Task: estimate the ML-r2SCAN+rVV10 with HSE06 band edges result for the ferroelectric orthorhombic ZrO$_{2}$(110)/SiGe(110) heterojunction, coincidence cell 2.
Answer: valence offset (film less substrate) -4.36 eV

Q: What does ML-r2SCAN+rVV10 with HSE06 band edges give for Fm-3m RbCl(100) on P4/nmm BiOI(001)?
A: The valence offset (film less substrate) is -0.21 eV.

Task: estimate the ML-r2SCAN+rVV10 with HSE06 band edges result for the rhombohedral Al$_{2}$O$_{3}$(01$\bar{1}$2)/ZnSb(100) heterojunction.
Answer: valence offset (film less substrate) -3.95 eV

Q: What does ML-r2SCAN+rVV10 with HSE06 band edges give for the Ar(111)/Cu$_{2}$O(110) heterojunction?
A: The valence offset (film less substrate) is -6.53 eV.

Q: What does ML-r2SCAN+rVV10 with HSE06 band edges give for P21 HfZrO4(10-2) [ferroelectric hafnia (210)] on I4/mcm Ba3SiO5(001), fit 2?
A: The valence offset (film less substrate) is -1.88 eV.

Task: estimate the ML-r2SCAN+rVV10 with HSE06 band edges result for the HfSe$_{3}$(101)/tetragonal HfO$_{2}$(101) heterojunction.
Answer: valence offset (film less substrate) 3.24 eV

Q: What does ML-r2SCAN+rVV10 with HSE06 band edges give for the CuGaTe$_{2}$(110)/trigonal SiO$_{2}$(10$\bar{1}$0) heterojunction, coincidence cell 3?
A: The valence offset (film less substrate) is 3.83 eV.

Q: What does ML-r2SCAN+rVV10 with HSE06 band edges give for the ScN(100)/Na$_{3}$AgO$_{2}$(110) heterojunction?
A: The valence offset (film less substrate) is 1.02 eV.

Q: What does ML-r2SCAN+rVV10 with HSE06 band edges give for the Ba$_{2}$TiSi$_{2}$O$_{8}$(100)/Bi$_{2}$Te$_{2}$Se(0001) heterojunction?
A: The valence offset (film less substrate) is -3.01 eV.

Q: What does ML-r2SCAN+rVV10 with HSE06 band edges give for the NaScO$_{2}$(0001)/RbBr(100) heterojunction, coincidence cell 2?
A: The valence offset (film less substrate) is 1.79 eV.

Q: What does ML-r2SCAN+rVV10 with HSE06 band edges give for C2/m Ga2O3(100) on Pm-3m CsCl(110)?
A: The valence offset (film less substrate) is -0.39 eV.

Task: estimate the ML-r2SCAN+rVV10 with HSE06 band edges result for the HfSe$_{2}$(0001)/CsHgF$_{3}$(100) heterojunction, coincidence cell 2.
Answer: valence offset (film less substrate) 0.22 eV

Task: estimate the ML-r2SCAN+rVV10 with HSE06 band edges result for the FeAs$_{2}$(001)/AlAs(110) heterojunction.
Answer: valence offset (film less substrate) 0.26 eV

Task: estimate the ML-r2SCAN+rVV10 with HSE06 band edges result for the SnS$_{2}$(0001)/RbH(100) heterojunction, coincidence cell 2.
Answer: valence offset (film less substrate) -1.56 eV

Q: What does ML-r2SCAN+rVV10 with HSE06 band edges give for R-3m CaCN2(11-20) on Fd-3m C(110)?
A: The valence offset (film less substrate) is -0.59 eV.

Q: What does ML-r2SCAN+rVV10 with HSE06 band edges give for Fm-3m BaO(100) on I-42d ZnGeP2(110), fit 2?
A: The valence offset (film less substrate) is -0.45 eV.

Task: estimate the ML-r2SCAN+rVV10 with HSE06 band edges result for P63/mmc WS2(0001) on R-3m GeSb2Te4(0001).
Answer: valence offset (film less substrate) -0.75 eV

Q: What does ML-r2SCAN+rVV10 with HSE06 band edges give for the AlNbO$_{4}$(001)/Si(111) heterojunction?
A: The valence offset (film less substrate) is -3.92 eV.

Task: estimate the ML-r2SCAN+rVV10 with HSE06 band edges result for the Bi$_{2}$Te$_{3}$(0001)/ZnIn$_{2}$S$_{4}$(100) [I$\bar{4}$] heterojunction.
Answer: valence offset (film less substrate) 2.10 eV

Q: What does ML-r2SCAN+rVV10 with HSE06 band edges give for the CuGaS$_{2}$(110)/TlInSe$_{2}$(100) heterojunction, coincidence cell 2?
A: The valence offset (film less substrate) is 0.11 eV.

Task: estimate the ML-r2SCAN+rVV10 with HSE06 band edges result for the InN(11$\bar{2}$0)/Cu$_{2}$ZnGeSe$_{4}$(001) heterojunction.
Answer: valence offset (film less substrate) -0.42 eV

Task: estimate the ML-r2SCAN+rVV10 with HSE06 band edges result for P4mm PbTiO3(100) on I41/amd ScVO4(110).
Answer: valence offset (film less substrate) 1.86 eV

Q: What does ML-r2SCAN+rVV10 with HSE06 band edges give for the BaGeO$_{3}$(001)/NaBr(100) heterojunction?
A: The valence offset (film less substrate) is -0.63 eV.

Q: What does ML-r2SCAN+rVV10 with HSE06 band edges give for the SnO(001)/CaO$_{2}$(001) heterojunction?
A: The valence offset (film less substrate) is 1.87 eV.

Q: What does ML-r2SCAN+rVV10 with HSE06 band edges give for the Ba$_{4}$As$_{2}$O(101)/RbNdSe$_{2}$(0001) heterojunction (remark: 4f levels left out)?
A: The valence offset (film less substrate) is 1.60 eV.

Q: What does ML-r2SCAN+rVV10 with HSE06 band edges give for F-43m ZnSe(110) on Fm-3m GeTe(100), fit 2?
A: The valence offset (film less substrate) is -1.49 eV.

Q: What does ML-r2SCAN+rVV10 with HSE06 band edges give for the GdVO$_{4}$(100)/MgNb$_{2}$O$_{6}$(100) heterojunction (remark: 4f levels left out)?
A: The valence offset (film less substrate) is -0.49 eV.

Q: What does ML-r2SCAN+rVV10 with HSE06 band edges give for the NdAlO$_{3}$(11$\bar{2}$0)/Cu$_{3}$NbSe$_{4}$(110) heterojunction (remark: 4f levels left out)?
A: The valence offset (film less substrate) is -2.39 eV.

Task: estimate the ML-r2SCAN+rVV10 with HSE06 band edges result for the Ca$_{2}$Ta$_{2}$O$_{7}$(100)/NaBr(110) heterojunction.
Answer: valence offset (film less substrate) 1.24 eV

Task: estimate the ML-r2SCAN+rVV10 with HSE06 band edges result for the ZrSe$_{2}$(0001)/CaMg$_{2}$As$_{2}$(0001) heterojunction.
Answer: valence offset (film less substrate) -0.58 eV

Task: estimate the ML-r2SCAN+rVV10 with HSE06 band edges result for the PbI$_{2}$(0001)/MgF$_{2}$(110) heterojunction.
Answer: valence offset (film less substrate) 4.91 eV

Q: What does ML-r2SCAN+rVV10 with HSE06 band edges give for the KI(100)/CoAsS(010) heterojunction?
A: The valence offset (film less substrate) is -1.01 eV.